ML-r2SCAN+rVV10 with HSE06 band edges gives monolayer WSe2 on Zn(10-10) (remark: this method failed a lab check) an n-type barrier height of 0.9 eV.
ML-r2SCAN+rVV10 with HSE06 band edges predicts that 1L-MoSSe (S side down) supported on Ru(11-20) (remark: this method failed a lab check) has an n-type barrier height of 0.8 eV.
ML-r2SCAN+rVV10 with HSE06 band edges gives monolayer GeSe on ZrSiSe (remark: this method failed a lab check) an n-type barrier height of 1.5 eV.
ML-r2SCAN+rVV10 with HSE06 band edges gives monolayer WSi2N4 on In(001) (remark: this method failed a lab check) an n-type barrier height of 0.9 eV.
ML-r2SCAN+rVV10 with HSE06 band edges predicts that 1L-ZrSe2 supported on Tl(0001) (remark: this method failed a lab check) has an n-type barrier height of 0.2 eV.
ML-r2SCAN+rVV10 with HSE06 band edges predicts that 1L-arsenene supported on Mo(110) (remark: this method failed a lab check) has an n-type barrier height of 0.8 eV.
ML-r2SCAN+rVV10 with HSE06 band edges gives 1L-ZrS2 supported on ZrSiTe (remark: this method failed a lab check) an n-type barrier height of 0.3 eV.
ML-r2SCAN+rVV10 with HSE06 band edges gives 1L-phosphorene supported on Fe(100) (remark: this method failed a lab check) an n-type barrier height of 0.7 eV.
ML-r2SCAN+rVV10 with HSE06 band edges predicts that monolayer SnSe on Re(0001) (remark: this method failed a lab check) has an n-type barrier height of 0.7 eV.
ML-r2SCAN+rVV10 with HSE06 band edges predicts that 1L-PtSe2 supported on PdTe2 (remark: this method failed a lab check) has an n-type barrier height of 0.7 eV.
ML-r2SCAN+rVV10 with HSE06 band edges gives 1L-WS2 supported on Ru(11-20) (remark: this method failed a lab check) an n-type barrier height of 0.9 eV.
ML-r2SCAN+rVV10 with HSE06 band edges predicts that 1L-HfS2 supported on Ni(100) (remark: this method failed a lab check) has an n-type barrier height of 0.4 eV.
ML-r2SCAN+rVV10 with HSE06 band edges gives 1L-WSi2N4 supported on NiSi2(111) (remark: this method failed a lab check) an n-type barrier height of 1.5 eV.
ML-r2SCAN+rVV10 with HSE06 band edges gives 1L-PdS2 supported on Cu3Au(111) (remark: this method failed a lab check) an n-type barrier height of 0.5 eV.
ML-r2SCAN+rVV10 with HSE06 band edges gives 1L-MoSi2N4 supported on Td-WTe2 (remark: this method failed a lab check) an n-type barrier height of 0.9 eV.
ML-r2SCAN+rVV10 with HSE06 band edges predicts that 1L-ZrSe2 supported on Zn(10-10) (remark: this method failed a lab check) has an n-type barrier height of 0.3 eV.